These calculated values have been blurred a little, so none is exact

Q: What does approximate HSE06 give for a strontium divacancy in antiferrodistortive SrTiO3 (remark: sensitive to the host's soft mode; the perfect host can distort, which the reference lacks; the host may rearrange around v_Sr–v_Sr(0); the host may rearrange around v_Sr–v_Sr(-1))?
A: The transition level ε(0/1−) measured from the VBM is 0.56 eV.

Q: What does approximate HSE06 give for Al on the Hf site neighboring Ta on the Hf site in ordered Hf0.5Zr0.5O2 in Pc, #7 (an ordered alloy)?
A: The transition level ε(1+/0) measured from the VBM is 0.91 eV.

Q: What does approximate HSE06 give for Cl on the S site neighboring Cl on the S site in molybdenite (MoS2) in P63/mmc, #194?
A: The transition level ε(1+/0) measured from the VBM is 0.32 eV.

Q: What does approximate HSE06 give for Si on the Hf site neighboring a Cu interstitial in monoclinic HfO2?
A: The transition level ε(0/1−) measured from the VBM is 4.89 eV.

Task: estimate the approximate HSE06 result for Be on the Al site neighboring Sc on the Al site in wurtzite AlN in P63mc, #186.
Answer: transition level ε(0/1−) measured from the VBM 0.63 eV

Task: estimate the approximate HSE06 result for Nb on Zr's site next to interstitial O in monoclinic ZrO2 in P21/c (remark: Nb_Zr–O_i(-3) is lower with its parts further apart; the host may rearrange around Nb_Zr–O_i(-3)).
Answer: transition level ε(2−/3−) measured from the VBM 4.6 eV

Task: estimate the approximate HSE06 result for N on the C site neighboring a vacancy on the C sublattice in 3C-SiC.
Answer: transition level ε(3+/2+) measured from the VBM 1.41 eV

Q: What does approximate HSE06 give for Ge on the Al site neighboring La on the Al site in sapphire (Al2O3) (remark: some electrons of Ge_Al–La_Al(-3) may be the host's own)?
A: The transition level ε(1−/3−) measured from the VBM is 7.12 eV.